Machine-learning estimates, not calculations

When the nearest-neighbour configuration of Y occupying one Zn site and N at a site normally held by O in InGaZnO4 [P2/m] (an ordered alloy) is calculated with ML-HSE06, the binding energy (positive if they attract) (between neutral defects) is 1.39 eV.